Surrogate-model predictions

ML-predicted r2SCAN+rVV10 run on F-43m boron phosphide (111)B grown on P63/mmc molybdenum diselenide (0001) finished: work of separation W_sep = 0.4 J m-2
ML-predicted r2SCAN+rVV10 run on P-3m1 Rb2PtC2(10-10) grown on Fm-3m yttrium nitride (100) finished: work of separation W_sep = 0.2 J m-2
ML-predicted r2SCAN+rVV10 run on P6/mmm yttrium disilicide (11-20) grown on P-3m1 Co2AlSi2(0001) finished: work of separation W_sep = 2.4 J m-2
ML-predicted r2SCAN+rVV10 run on R-3m Bi3Se4(0001) grown on I4/mmm Gd2BiO2(001) finished: work of separation W_sep = 2.1 J m-2
ML-predicted r2SCAN+rVV10 run on Pm-3m Cu3Au(100) on Cmcm HfSi2(001) finished: work of separation W_sep = 3.2 J m-2
ML-predicted r2SCAN+rVV10 run on Pm-3n trimolybdenum silicide (110) grown on P4132 Ta3Al2C(100) finished: work of separation W_sep = 5.2 J m-2
ML-predicted r2SCAN+rVV10 run on P-6m2 molybdenum phosphide (0001) grown on I-42d copper indium sulfide (101) (remark: this method failed a lab check: work of separation) finished: work of separation W_sep = 3.3 J m-2
ML-predicted r2SCAN+rVV10 run on sodium(110) on a Sr-terminated strontium hafnate (010) (orthorhombic perovskite type) substrate (remark: this method failed a lab check: a work of adhesion's change between two substrates) finished: work of separation W_sep = 0.5 J m-2
ML-predicted r2SCAN+rVV10 run on Pm-3n Nb3Ge(111) on I4/mmm TiGa3(112) finished: work of separation W_sep = 3.3 J m-2
ML-predicted r2SCAN+rVV10 run on palladium(001) on a titanium dioxide (100) (rutile structure) substrate (remark: this method failed a lab check: a work of adhesion's change between two substrates) finished: work of separation W_sep = 0.9 J m-2
ML-predicted r2SCAN+rVV10 run on Pnma nickel monosilicide (111) grown on Fm-3m cesium zirconium chloride (110) (remark: this method failed a lab check: work of separation) finished: work of separation W_sep = 0.4 J m-2
ML-predicted r2SCAN+rVV10 run on Pnma Ir2Si(001) grown on P21/c tricalcium tungstate (010) (remark: this method failed a lab check: work of separation) finished: work of separation W_sep = 2 J m-2
ML-predicted r2SCAN+rVV10 run on P63/m Nb3Se4(10-10) on P63mc CdS(11-20) (remark: this method failed a lab check: work of separation) finished: work of separation W_sep = 0.8 J m-2
ML-predicted r2SCAN+rVV10 run on P6/mmm NdGa2(10-12) on P-3m1 CaMg2Sb2(0001) (remark: this method failed a lab check: work of separation) finished: work of separation W_sep = 1.4 J m-2
ML-predicted r2SCAN+rVV10 run on I4/mmm diplatinum silicide (112) grown on Fm-3m iridium(111) finished: work of separation W_sep = 3.8 J m-2
ML-predicted r2SCAN+rVV10 run on P-43m copper niobium sulfide (100) grown on I-42m Cu2HgGeS4(001) finished: work of separation W_sep = 1 J m-2
ML-predicted r2SCAN+rVV10 run on P63/mmc Ti2AlN(0001) grown on P63mc beryllium oxide (10-10) (remark: this method failed a lab check: work of separation) finished: work of separation W_sep = 1.6 J m-2
ML-predicted r2SCAN+rVV10 run on P6222 tantalum digermanide (10-10) grown on I4/m Ti4O5(101) finished: work of separation W_sep = 3.1 J m-2
ML-predicted r2SCAN+rVV10 run on P-6m2 niobium nitride (10-10) grown on Pm-3m MgAu(111) finished: work of separation W_sep = 1.7 J m-2
ML-predicted r2SCAN+rVV10 run on I4/mcm Mo5Ge3(100) grown on P4/mbm Nb3Si2(100) finished: work of separation W_sep = 3.3 J m-2
ML-predicted r2SCAN+rVV10 run on Fm-3m aluminum(111) grown on Fm-3m LaMg3(110) finished: work of separation W_sep = 1.9 J m-2
ML-predicted r2SCAN+rVV10 run on sodium(110) on an O-terminated PtCoO2(0001) (delafossite type) substrate (remark: this method has passed no lab check, and failed one on pairs that react) finished: work of separation W_sep = 3.4 J m-2
ML-predicted r2SCAN+rVV10 run on P42/mnm chromium dioxide (110) grown on Cmce LaOS(201) (remark: this method failed a lab check: work of separation) finished: work of separation W_sep = 1.3 J m-2
ML-predicted r2SCAN+rVV10 run on I4/m Ti4O5(101) grown on P63/mmc dihafnium sulfide (0001) finished: work of separation W_sep = 3.3 J m-2